Calculated results with some random noise added

According to approximate HSE06, the Be vacancy next to the O monovacancy in wurtzite BeO has a binding energy, neutral complex from neutral partners of 7.73 eV. According to approximate HSE06, the Cu_Ga-H_i pair in zinc-blende GaAs (F-43m) has a reaction energy gain for Cu_Ga(-2) + H_i(+1) → Cu_Ga–H_i(-1) of 1.21 eV. At the approximate HSE06 level, Ga on Mg's site next to N on O's site in rock-salt MgO shows a fixed-charge binding energy (q = +2) of -0.57 eV. According to approximate HSE06, a complex of Mo in place of one In atom and Sn substituting for In in bixbyite In2O3 (Ia-3) has a neutral complex dissociation energy of -0.77 eV. At the approximate HSE06 level, interstitial O paired with interstitial O in crystalline InGaZnO4, with Ga and Zn ordered in rows (remark: O_i–O_i(-4) may not be converged; at or just beyond a band edge in HSE06) shows a transition level for -2/-4 relative to the VBM of 3.04 eV. According to approximate HSE06, a nearest-neighbor pair of substitutional Nb on the Hf sublattice and C substituting for O in monoclinic HfO2 has a binding energy for C_O(+2) + Nb_Hf(+1) → C_O–Nb_Hf(+3) of 0.35 eV. At the approximate HSE06 level, a nearest-neighbor pair of tin substituting for silicon and a N_O substitution in alpha-quartz SiO2 (P3221) shows a transition level for 0/-1 relative to the VBM of 3.58 eV. According to approximate HSE06, a nearest-neighbor pair of a H atom at an interstitial site and the As vacancy in zinc-blende BAs (remark: v_As–H_i(0) can rearrange into a lower defect; v_As–H_i can rearrange into a lower defect; v_As(0) can rearrange into a lower defect) has a pair binding energy for a Fermi level at mid-gap of 3.9 eV. According to approximate HSE06, a nearest-neighbor pair of a Hf_Si substitution and Al replacing a Si atom in β-Si3N4 has a transition level above valence band (0/-1) of 0.69 eV. According to approximate HSE06, Ni(i) with charge 0 in 4H-SiC has a hopping barrier for long-range diffusion (within the (0 0 1) plane) of 1.17 eV. At the approximate r2SCAN level, W migration by the interstitial mechanism in GeO2 (P42/mnm) (rutile, charge +3, unpaired electrons: 1) shows a migration enthalpy (along [0 0 1]) of 2.61 eV. At the approximate HSE06 level, a complex of an Au_Si substitution and an extra, interstitial iron atom in diamond cubic Si (Fd-3m) shows a +1/0 thermodynamic level (from VBM) of 0.37 eV.